Estimates for ideal, clean interfaces

## F-43m AlSb(110) on F-43m TbNiSb(110)
ML-estimated r²SCAN+rVV10 results
work of separation W$_{sep}$: 1.74 J m-2

## wurtz-stannite AgCd$_2$GaS$_4$(100) on a tetragonal SnO$_2$(100) substrate
ML-estimated r²SCAN+rVV10 results
work of separation W$_{sep}$: 0.98 J m-2